# Output of a DFT surrogate for real and hypothetical materials (not simulated directly)

Zn₂Ge₂AsP₃ (C2), As vacancy (V_As) | ML-r²SCAN+rVV10 with HSE06 band edges (remark: further charges may be stable) | charge-state transition level (0/+1) referenced to the VBM: 0.36 eV